Ir(111)/NaTaO$_3$(010) was studied in ML-r2SCAN+rVV10 (remark: this method failed a lab check), where its work of separation equals 0.68 J/m2. Within ML-r2SCAN+rVV10, Pb(111)/B-ended TiB$_2$(0001) (remark: this method failed a lab check) is found to have a work of separation of 2.09 J/m2. TiN(001)/SrF$_2$(111) was studied in ML-r2SCAN+rVV10 (remark: this method failed a lab check), where its work of separation equals 0.53 J/m2. Within ML-r2SCAN+rVV10, Au(111)/Sc-ended ScB$_2$(0001) (remark: this method failed a lab check) is found to have a work of separation of 3.91 J/m2. Within ML-r2SCAN+rVV10, Rh(001) on CoSi(110) (FeSi structure) (remark: this method failed a lab check) is found to have a work of separation of 4.61 J/m2. Nb(110) on Si-ended W5Si3(110) (W5Si3 structure) was studied in ML-r2SCAN+rVV10 (remark: this method failed a lab check), where its work of separation equals 4.20 J/m2. Within ML-r2SCAN+rVV10, Ta(110) on Mo-ended Mo3Si(110) (A15 structure) (remark: this method failed a lab check) is found to have a work of separation of 4.94 J/m2. Within ML-r2SCAN+rVV10, Nb(110)/Mo$_2$N(101) (remark: this method failed a lab check) is found to have a work of separation of 4.64 J/m2. Within ML-r2SCAN+rVV10, AgMg(110)/MoB(110) (remark: this method failed a lab check) is found to have a work of separation of 2.42 J/m2. Within ML-r2SCAN+rVV10, Ce(111) on HfO2(001) (baddeleyite structure) (remark: this method failed a lab check) is found to have a work of separation of 2.08 J/m2. Within ML-r2SCAN+rVV10, Rh(111) on Ti-ended Ti2AlC(0001) (211 MAX structure) (remark: this method failed a lab check) is found to have a work of separation of 6.28 J/m2. Within ML-r2SCAN+rVV10, Sn(100)/HfSiO$_4$(101) (remark: this method failed a lab check) is found to have a work of separation of 0.75 J/m2. Within ML-r2SCAN+rVV10, NiAl(110)/V-ended V$_2$AlC(0001) (remark: this method failed a lab check) is found to have a work of separation of 4.45 J/m2. Within ML-r2SCAN+rVV10, Au(111)/ZrC(001) (remark: this method failed a lab check) is found to have a work of separation of 2.03 J/m2. Within ML-r2SCAN+rVV10, Re(0001)/CaTiO$_3$(001) (remark: this method failed a lab check) is found to have a work of separation of 1.49 J/m2. Within ML-r2SCAN+rVV10, Pb(111)/PtSi(210) (remark: this method failed a lab check) is found to have a work of separation of 1.41 J/m2.